| crystal | space group | system | theory | remark | result |
|---|---|---|---|---|---|
| YBi3Te6 | No. 11 | Sn_Bi center, in the growth that favours it most | ML-r²SCAN+rVV10 with HSE06 band edges | further charges may be stable | defect formation energy E^f for a mid-gap Fermi level 0.2 eV |
| NaLuC2S6 | No. 2 | at 300 K | ML-DFT (r2SCAN) | - | phonon thermal conductivity of the isotopically pure crystal 0.8 W/(m K) |
| Sc6SeS4 | No. 12 | - | ML-DFT (r2SCAN) | - | estimated Eg 0.0 eV |
| Lu(SeO3)F | No. 11 | N_O center | ML-hybrid DFT (HSE06) | further charges may be stable | acceptor ionization energy (-/0) 2.4 eV |
| MnFe3P2 | No. 6 | (110) face | ML-RPBE | - | CH3 adsorption energy (RPBE) 0.5 eV |
| BaSc | Pnma | - | ML-PBEsol+SOC | - | electrical resistivity at 300 K 183 μΩ cm |
| Ba2GeO4 | No. 62 | (100) face | ML-DFT (r2SCAN) | - | ionization potential 4.5 eV |
| Ni2HfO4 | No. 91 | interchange of one Ni atom and one Hf atom, charge: 0 | ML-DFT (r2SCAN) | - | antisite pair formation energy (nearby sites) 1.0 eV |
| LaS/diamond (110) | - | - | ML-DFT (r2SCAN) | - | interfacial energy γ 4.3 J m⁻² |
| melt-quenched amorphous silicon boron titanium oxide (B/(Si+B+Ti) = 0.31, Ti/(Si+B+Ti) = 0.15) | - | - | ML-r²SCAN with HSE06's shift | a learned potential made the glass; this method failed a lab check | estimated optical band gap Eg from the Tauc plot 5.0 eV |
| melt-quenched amorphous indium tungsten lutetium tin oxide (W/(In+W+Lu+Sn) = 0.2, Lu/(In+W+Lu+Sn) = 0.19, Sn/(In+W+Lu+Sn) = 0.11) | - | - | ML-r²SCAN+rVV10 | a learned potential made the glass | material density 7.3 g/cm3 |
| amorphous Ge35Ga34Se31 | - | - | ML-DFT (r2SCAN) | a learned potential made the glass | εs 17 |